Estimates, from a fitted model

ML-estimated band gap [eV]
PbSn5NbK8 = 0.53
Ga1.8Cu0.07Se2.93 = 2.01
tetragonal Lu0.75Nd0.25Tl2IO4 (P4/mmm, tetragonal) = 2.40
OsO1.2Se0.8 = 0.77
trigonal Ba1.724H1.8353I0.6118Cl (P-3m1, trigonal) = 3.91
Ga5Cd4CsSe12 = 2.28
LiMg(SO4)2 = 8.34
tetragonal SrN4In2Si4 (I-42m, tetragonal) = 2.10